Machine-learning estimates, not calculations

Calculations on the Se_N-Ag_Ga associate in GaN with ML-estimated HSE06 hybrid DFT (remark: shallow levels aren't counted) yield a (+/0) donor level above the valence band of 0.46 eV.
With ML-estimated HSE06 hybrid DFT, we obtain for the Crᵢ-Ag_Si associate in Si an association energy (positive if bound) for p-type limit, EF = Ev of 0.87 eV.
Calculations on the Na_Al-Mg_Al associate in AlN with estimated HSE06 hybrid DFT yield an association energy (positive if bound) for (Mg_Al-Na_Al)⁰ formed from Mg_Al⁰ + Na_Al⁰ of 0.63 eV.
With estimated HSE06 hybrid DFT, we obtain for the Mnᵢ-F_P associate in GaP an association energy (positive if bound) for neutral pair from neutral constituents of 1.25 eV.
With surrogate HSE06 hybrid DFT, we obtain for the Nb_Al-Ca_Al associate in AlAs an association energy (positive if bound) for (Ca_Al-Nb_Al)⁻ formed from Ca_Al⁻ + Nb_Al⁰ of 0.14 eV.
Calculations on the Si_O-Fe_Ga associate in monoclinic Ga₂O₃ with ML-estimated HSE06 hybrid DFT (remark: shallow levels aren't counted) yield a (−/2−) double acceptor level above the valence band of 4.01 eV.
Calculations on the Cuᵢ-Mo_Hf associate in monoclinic HfO₂ with ML-predicted HSE06 hybrid DFT (remark: shallow levels aren't counted) yield a (+/0) donor level above the valence band of 4.13 eV.
Calculations on the Crᵢ-Si_O associate in monoclinic ZrO₂ with ML-estimated HSE06 hybrid DFT (remark: shallow levels aren't counted) yield a (+/0) donor level above the valence band of 2.93 eV.
With surrogate HSE06 hybrid DFT, we obtain for the Kᵢ-C_Ti associate in anatase (TiO₂) an association energy (positive if bound) for (C_Ti-Kᵢ)²⁺ formed from C_Ti⁺ + Kᵢ⁺ of 0.55 eV.
Calculations on the Y_Ge-La_Ge associate in alpha-quartz GeO₂ with ML-estimated HSE06 hybrid DFT yield an association energy (positive if bound) for Fermi level at the host's own trapped hole's level of -2.08 eV.
Calculations on vanadium interstitial migration in ordered Si₀.₅Ge₀.₅ in #216 (ordered zinc-blende, net charge 0) with ML-predicted HSE06 hybrid DFT yield a migration barrier of 1.47 eV.
Calculations on B migration by the interstitial mechanism in C in Fd-3m (diamond-cubic, charge 0) with ML-r2SCAN meta-GGA yield a migration barrier of 1.35 eV.
Calculations on the Niᵢ-W_In associate in bixbyite In₂O₃ in #206 with ML-estimated HSE06 hybrid DFT yield an association energy (positive if bound) for EF = Ev + Eg/2 of -1.81 eV.
With ML-HSE06 hybrid DFT, we obtain for Te on O's site next to Zn on Sn's site in rutile SnO2 in P42/mnm an association energy (positive if bound) for neutral pair from neutral constituents of 3.1 eV.
Calculations on the Sn_Al-Be_Al associate in alpha-Al₂O₃ in #167 with estimated HSE06 hybrid DFT yield an association energy (positive if bound) for n-type limit, EF = Ec of -0.11 eV.
Calculations on Cu migration by the vacancy mechanism in SiC in F-43m (3C, on Si's site, paired with a vacancy of Si, charge -1) with ML-HSE06 hybrid DFT yield a migration barrier of 4.83 eV.
With ML-estimated HSE06 hybrid DFT, we obtain for a vacancy of Si next to interstitial Cu in alpha-quartz SiO2 in P3221 (remark: shallow levels aren't counted) a (−/2−) double acceptor level above the valence band of 5.02 eV.
With ML-estimated HSE06 hybrid DFT, we obtain for the v_As-Ge_Ga associate in GaAs (remark: shallow levels aren't counted) a (0/−) acceptor level above the valence band of 1.12 eV.
With estimated HSE06 hybrid DFT, we obtain for the Crᵢ-v_Sc associate in cubic Sc₂O₃ an association energy (positive if bound) for n-type limit, EF = Ec of 0.88 eV.
Calculations on the Cu_La-As_O associate in hexagonal La₂O₃ with estimated HSE06 hybrid DFT (remark: shallow levels aren't counted) yield a (−/2−) double acceptor level below the conduction band of 2.41 eV.
Calculations on Hf on Zn's site next to P on Zn's site in ZnTe in F-43m with estimated HSE06 hybrid DFT (remark: shallow levels aren't counted) yield a (+/−) transition level above the valence band of 1.71 eV.
With ML-estimated HSE06 hybrid DFT, we obtain for P on N's site next to Sn on B's site in h-BN in P63/mmc (remark: shallow levels aren't counted) a (3+/+) transition level above the valence band of 0.22 eV.
Calculations on Al on Zn's site next to Ti on Zn's site in zinc-blende ZnS in F-43m with ML-predicted HSE06 hybrid DFT (remark: shallow levels aren't counted) yield a (+/0) donor level above the valence band of 2.96 eV.
Calculations on the Cl_S-Be_Mo associate in 2H-MoS₂ in #194 with estimated HSE06 hybrid DFT yield an association energy (positive if bound) for (Be_Mo-Cl_S)⁻ formed from Be_Mo²⁻ + Cl_S⁺ of 1.67 eV.